{"compound": "tetragonal Zr3MgIn4", "space_group": "I4/mmm, #139", "method": "ML-r2SCAN", "bulk modulus [GPa]": 90}
{"compound": "cubic lutetium fluoride", "space_group": "Pm-3m, #221", "method": "ML-r2SCAN", "bulk modulus [GPa]": 90}
{"compound": "cubic HfTcRhSb", "space_group": "F-43m, #216", "method": "ML-r2SCAN", "bulk modulus [GPa]": 201}
{"compound": "tetragonal LaAu2Al4Ge", "space_group": "P4/nmm, #129", "method": "ML-r2SCAN", "bulk modulus [GPa]": 105}
{"compound": "hexagonal Tb2Ga6Ge3", "space_group": "P-62m, #189", "method": "ML-r2SCAN", "bulk modulus [GPa]": 74}
{"compound": "Ca3ZnIn3", "space_group": "C2/m", "method": "ML-r2SCAN", "bulk modulus [GPa]": 39}
{"compound": "monoclinic NiSc2MoO6", "space_group": "C2/c, #15", "method": "ML-r2SCAN+U", "bulk modulus [GPa]": 178}
{"compound": "Ga3Al", "space_group": "I4/mmm", "method": "ML-r2SCAN", "bulk modulus [GPa]": 69}
{"compound": "Cu2TiTlS4", "space_group": "I-42m", "method": "ML-r2SCAN", "bulk modulus [GPa]": 50}
{"compound": "tetragonal In2RhSi3Ge4", "space_group": "P-4m2, #115", "method": "ML-r2SCAN", "bulk modulus [GPa]": 83}
{"compound": "monoclinic TaIr8Pt3Rh4", "space_group": "Pm, #6", "method": "ML-r2SCAN", "bulk modulus [GPa]": 323}
{"compound": "cubic Li2CdMn3O8", "space_group": "P4332, #212", "method": "ML-r2SCAN+U", "bulk modulus [GPa]": 134}
{"compound": "orthorhombic SrScCuSb2Se", "space_group": "Cmcm, #63", "method": "ML-r2SCAN", "bulk modulus [GPa]": 56}
{"compound": "orthorhombic HfWAu6", "space_group": "Pmm2, #25", "method": "ML-r2SCAN", "bulk modulus [GPa]": 181}
{"compound": "tetragonal Pt5In2", "space_group": "P4/mmm, #123", "method": "ML-r2SCAN", "bulk modulus [GPa]": 200}
{"compound": "cubic TiSb3", "space_group": "Pm-3m, #221", "method": "ML-r2SCAN+rVV10", "bulk modulus [GPa]": 78}
{"compound": "rhombohedral YHf3N3", "space_group": "R3m, #160", "method": "ML-r2SCAN", "bulk modulus [GPa]": 200}
{"compound": "orthorhombic Sc3Zn", "space_group": "Immm, #71", "method": "ML-r2SCAN", "bulk modulus [GPa]": 66}
{"compound": "monoclinic Mg5MnO6", "space_group": "C2/m, #12", "method": "ML-r2SCAN+U", "bulk modulus [GPa]": 169}
{"compound": "orthorhombic PbAg2AlSe4", "space_group": "I222, #23", "method": "ML-r2SCAN+rVV10", "bulk modulus [GPa]": 46}
{"compound": "monoclinic SrZn2O3", "space_group": "C2/m, #12", "method": "ML-r2SCAN", "bulk modulus [GPa]": 103}
{"compound": "Ti4NbMn5", "space_group": "P4/mmm", "method": "ML-r2SCAN", "bulk modulus [GPa]": 118}
{"compound": "tetragonal InRh6Zn", "space_group": "P4/mmm, #123", "method": "ML-r2SCAN", "bulk modulus [GPa]": 218}
{"compound": "hexagonal Sr2Au3In6", "space_group": "P-62m, #189", "method": "ML-r2SCAN", "bulk modulus [GPa]": 57}